Estimates, from a fitted model

# ML-estimated shear modulus G [GPa]
Ca0.8Zn0.2F2: 33.6
Cr1.06Mo0.94AlC: 106
Cu2AlC: 65
Al2SrPr2O7: 106
Y3In2 (P4/mbm): 27.2
Re2O: 151
Ca2FeF6: 34.6
LiCo2C: 78
InNbMn: 66
AlN0.98Sb0.02: 125
EuSrBaP2: 24.2
GaMnRbSbAs: 19.3
rubidium thioarsenate: 6.4
Lu4Mn4Cu2SiO18: 82
Ba2N7: 15.7
Si5AsH2N5Cl4: 16.8
PdRbBr3: 6.8
VZrN: 117
Ba0.01Mg0.99O: 124
CdSc2KF9: 29.4
Sn5Ni6: 56
Ti0.97Mo0.03: 45.0
Ge3Mo: 104
Nd0.3Y0.7: 19.8
PbCuCe: 34.2
SrKF3: 22.8
Fe0.2Ru0.8: 161
Mg3Te0.02Sb1.98: 15.4
PdSrF6: 20.3
CoCrTiBr9: 8.0
MnAlPd2 (Fm-3m): 41.3
Pd9Sm2La3P7: 48.9